# Learned estimates of DFT results for known or invented materials

We ran ML-HSE on amorphous La₂₀.₉Si₁₁.₂Ti₈O₄₀.₁N₁₉.₈ (remark: a learned potential made the glass) and found that its estimated gap with tail states is 3.6 eV. We ran ML-HSE on amorphous Si₂₈.₂₁Sr₆.₇₉La₀.₇₁O₆₄.₂₉ (remark: a learned potential made the glass) and found that its estimated gap with tail states is 5.5 eV. We ran ML-r²SCAN on amorphous Si₁₇.₉Al₁₅.₃Sr₄.₁O₆₂.₈ (remark: a learned potential made the glass) and found that its estimated gap with tail states is 4.5 eV. We ran ML-r²SCAN on amorphous (Al₀.₇₅Y₀.₂₅)₂O₃ (remark: a learned potential made the glass) and found that its estimated gap with tail states is 4.2 eV.